Throughout this document, values are a machine-learned model's estimates of what the named functional would produce, not calculations or measurements. Some random noise has been added.

If you need the binding energy (neutral pair from neutral constituents, positive if bound) for substitutional Br on the O site paired with a Sc interstitial defect in rutile (titania), estimated HSE06 gives about -0.4 eV.
With estimated HSE06, the pairwise binding energy for a vacant W site paired with the Te-on-S substitution at nearest-neighbour distance in 1L-WS₂ (remark: all defects neutral) is 1.28 eV.
Estimated HSE06 | Li on In's site next to Sb on In's site in bixbyite In2O3 (Ia-3) | association energy (isolated defects minus complex) for neutral defects | 4.31 eV
Evaluating the pair binding energy for neutral defects (positive if bound) for the Sb_N–Mo_Al pair in wurtzite aluminum nitride with estimated HSE06 gives 1.75 eV.
The estimated HSE06 functional places the binding energy (positive if they attract) (between neutral defects) for Ge incorporated on the Si sublattice next to Mn incorporated on the Si sublattice in zircon (ZrSiO4) at 0.9 eV.
Density functional theory with estimated HSE06 puts the neutral complex binding energy for one Co atom in place of a host Te atom adjacent to one Fe atom adsorbed on the sheet in 1L-MoTe₂ at about 0.9 eV.
Within estimated HSE06, the binding energy (positive if they attract) (between neutral defects) for Sb on Sc's site next to interstitial Au in cubic Sc2O3 (Ia-3) comes to 3.8 eV.
Property: Eb (neutral defects, isolated defects minus complex); system: a pair made of silicon substituting for tellurium and interstitial sodium in CdTe; estimated HSE06 value: about 1.6 eV.
In this work, the binding energy for neutral defects (positive = bound) for N on O's site next to Se on O's site in monoclinic HfO2 (P21/c) at the estimated HSE06 level is 0.05 eV.
